Surrogate-model predictions

Formula  Space group  System  Theory  Complex binding energy (positive = bound) for (B_In–Mn_i)[0] from B_In[0] + Mn_i[0] [eV]
zinc-blende InP  F-43m  B on In's site next to interstitial Mn  ML-estimated DFT-HSE06  0.32